Dy2SrGa2O7 features an ML-estimated shear modulus μ of 88 gigapascals.
Thanks — so SiSnZr2 has an ML-estimated shear modulus G of 71 GPa, right?
Under ambient conditions, HoAG (Ho3Al5O12) has an ML-estimated shear modulus of 114 GPa.
The ML-estimated isotropic shear modulus of Zn0.0055Fe2.902Pd0.0865O4 (room temperature) is 54 GPa.